Crystal, Space group, Method, Hole effective mass along the c axis [mₑ]
Cd2NpLiK2Br11, P-31c, ML-r2SCAN+rVV10, 16.8
AlCr2VO6, R3, ML-r2SCAN+U, 10.0
MnScO3, Pnma, ML-r2SCAN+U, 2.72
Sm2CuO4, I4/mmm, ML-r²SCAN, 4.1
In2GeS, I-42d, ML-r2SCAN+rVV10, 0.71
AgCo2Cs3As2, R-3m, ML-r2SCAN+rVV10, 3.5
Sn4TiLa4BaO13, P-1, ML-r2SCAN+rVV10, 1.29
GaCdCaF7, Cmcm, ML-r²SCAN, 8.8
Yb2KF7, Cmmm, ML-r²SCAN, 12.1
InScPdO4, Pca2_1, ML-r²SCAN, 5.2
AsGa2SbO8, Cmmm, ML-r²SCAN, 1.84
AlGaBa2S5, C2, ML-r²SCAN, 1.92
PaSrCs2Se4, P2/m, ML-r2SCAN+rVV10, 18.5
Li2TiSn2Te2Pb, P-1, ML-r²SCAN, 0.59
Ru4TlSb9Te3, R3, ML-r²SCAN, 0.69
AcAuSbH, P3m1, ML-r²SCAN, 0.51
SbCuSCl2, Cmcm, ML-r²SCAN, 2.27
NaSrAlF6, Pna21, ML-r²SCAN, 23.7
NbAg2CsS4, Ama2, ML-r2SCAN+rVV10, 2.20
NO2ClF4, Pnma, ML-r2SCAN+rVV10, 17.1
BaCaSi, P4/nmm, ML-r²SCAN, 1.33
ZrMg2S4, Cmmm, ML-r²SCAN, 0.54
SnSr14S8O7, P2_1, ML-r2SCAN+rVV10, 3.3
TiCuBa2O5, Cmc2_1, ML-r²SCAN, 6.6
NiCs4As2, R-3m, ML-r2SCAN+rVV10, 4.0
ZrSn2Ge4O12, I-4, ML-r2SCAN+U, 2.73
SnK2Si6O15, P-1, ML-r²SCAN, 4.4
YScV2O8, I-4m2, ML-r²SCAN, 5.9
VYO4, I4_1/a, ML-r²SCAN, 8.8
SrNi2P2O8, R-3, ML-r2SCAN+U, 10.0
ZnF2, Pna2_1, ML-r2SCAN+rVV10, 4.7
Mo7La7O30, P-1, ML-r2SCAN+U, 11.1